compound & symmetry & functional & result \\
\hline
monoclinic Yb2ZnGe3O2F16 & P2_1/m & ML-r2SCAN meta-GGA & elastic modulus (E) 99 GPa \\
monoclinic InSi & P2_1/m & ML-r2SCAN meta-GGA & S-wave velocity VS 2.3 km s⁻¹ \\